Machine-learning estimates, not calculations

Formula; Symmetry; System; Theory; Remark; Result
zinc-blende InP; -; substitutional Sc on the In sublattice beside Mn at an In site; ML-HSE06; shallow levels aren't counted; 0/-1 level relative to the VBM 0.51 eV
monoclinic ZrO2; -; complex of lanthanum in place of one zirconium atom and substitutional selenium on the oxygen sublattice; ML-predicted HSE06; shallow levels aren't counted; location of ε(-1/-2) above the valence band edge 5.21 eV
alpha-Al2O3; R-3c; Li-on-Al substitution immediately neighbouring C substituting for O; estimated HSE06; shallow levels aren't counted; thermodynamic charge transition level (+6/+5) from the valence band 0.05 eV
hexagonal La2O3; -; nearest-neighbor pair of magnesium replacing a lanthanum atom and a Ge_La substitution; ML-estimated HSE06; shallow levels aren't counted; transition level above valence band (-2/-4) 4.57 eV